Estimated by a model fitted to DFT

orthorhombic Nb3B4(001) on a hexagonal Y5Ge3(10-10) substrate by ML-r2SCAN+rVV10 => work of separation 3.15 J/m²
tetragonal Mo3B2(201) on a cubic Lu2O3(110) substrate by ML-r2SCAN+rVV10 (remark: this method failed a lab check: work of separation) => work of separation 1.5 J/m²